Estimates, from a fitted model

# ML-estimated elastic constant C12 [gigapascals]
Hf0.0854Ti0.7686Zr0.202Al0.944, 75
tungsten(III) chloride (R-3), 10.1
Sr3Pt4, 63
Li3Ga2P3O12, 60
Ta0.92Zr0.08C0.98 (Fm-3m), 135
Ta3Ga, 128
Ga3Ge, 36.7
AgBr0.4I0.6, 24.3